Machine-learning estimates for possibly hypothetical materials (not simulated directly)

| Compound | Space group | System | Method | Work function [eV] |
|---|---|---|---|---|
| SrThPt4 | F-43m | (100) surface | ML-r2SCAN | 2.93 |
| PbY2O2 | I4/mmm | (101) surface | ML-r2SCAN | 3.38 |
| Pd4P3 | P63/m | (10-10) surface | ML-PBEsol | 5.02 |
| Hf-Ni-Pd compound Hf2Ni3Pd3 | Pmmm, no. 47 | (010) slab | ML-r2SCAN | 4.32 |